Task: estimate the ML-r2SCAN with HSE06's shift result for amorphous 96.1La2O3·3.9TiO2 (remark: a learned potential made the glass; this method failed a lab check).
Answer: predicted Tauc bandgap Eg 4.79 eV

Q: What does ML-r2SCAN meta-GGA give for Lu6ZrTiO13 in P21?
A: The hole effective mass is 5.4 m_e.

Q: What does ML-r2SCAN with HSE06 band edges give for LuB2 on Ge(110) (remark: this method failed a lab check)?
A: The electron barrier height is 0.50 eV.

Task: estimate the ML-r2SCAN meta-GGA result for the Bi–Co antisite pair in Bi3CoY in No. 65 (charge: 0).
Answer: defect formation energy E_form of a closely spaced antisite pair 2.30 eV